# Neural-network predictions for possibly hypothetical materials

Cd3AuAl3 (Cmcm, orthorhombic) by ML-DFT (r2SCAN) => Drude plasma frequency 6.22 eV